Surrogate-model predictions

1. interface between Ir (001) and SiC (11−20) (4H structure): ML-predicted r²SCAN+rVV10 (remark: this method failed its lab check) W_sep 4.17 J/m²
2. P213 PdGa(111) on R-3m RbHoS2(0001): ML-predicted r²SCAN+rVV10 (remark: this method failed a lab check: work of separation) W_sep 0.47 J/m²
3. RuAl(110) on GeO2(110) (rutile structure): ML-predicted r²SCAN+rVV10 (remark: this method failed a lab check: a work of adhesion's change between two substrates) W_sep 1.65 J/m²
4. La2O2S (0001) on a SiO2 (001) (I-42d) substrate: ML-predicted r²SCAN+rVV10 W_sep 2.33 J/m²
5. interface between Na (110) and GeO2 (100) (rutile structure): ML-predicted r²SCAN+rVV10 (remark: this method failed a lab check: a work of adhesion's change between two substrates) W_sep 1.43 J/m²
6. Co2Si (001) on a Sr2PdO3 (001) substrate: ML-predicted r²SCAN+rVV10 (remark: this method failed a lab check: work of separation) W_sep 1.57 J/m²
7. NbSb2 (20-1) on a CaAl4O7 (110) substrate: ML-predicted r²SCAN+rVV10 (remark: this method failed a lab check: work of separation) W_sep 0.81 J/m²
8. ThTe (110) on a RbCl (110) substrate: ML-predicted r²SCAN+rVV10 (remark: this method failed a lab check: work of separation) W_sep 0.52 J/m²
9. I41md NbAs(001) on Pm-3m ZrRu(100): ML-predicted r²SCAN+rVV10 W_sep 4.72 J/m²
10. Ta (100) on a LaRh (010) substrate: ML-predicted r²SCAN+rVV10 W_sep 2.5 J/m²
11. TaP (001) on a LaCuO2 (11-20) substrate: ML-predicted r²SCAN+rVV10 (remark: this method failed a lab check: work of separation) W_sep 2.54 J/m²
12. Pnma Nb2C(100) on C2/c BiVO4(110): ML-predicted r²SCAN+rVV10 (remark: this method failed a lab check: work of separation) W_sep 2.6 J/m²
13. WB2 (0001) on a GaSb (111)A substrate: ML-predicted r²SCAN+rVV10 (remark: this method failed a lab check: work of separation) W_sep 2.79 J/m²
14. interface between Ta (110) and Na2O (111) (antifluorite type): ML-predicted r²SCAN+rVV10 (remark: this method failed a lab check: a work of adhesion's change between two substrates) W_sep 0.47 J/m²
15. interface between La (111) and YVO4 (110) (zircon type): ML-predicted r²SCAN+rVV10 (remark: this method failed a lab check: a work of adhesion's change between two substrates) W_sep 1.53 J/m²
16. ZnRh2O4 (111) on an InS (101) substrate: ML-predicted r²SCAN+rVV10 W_sep 2.07 J/m²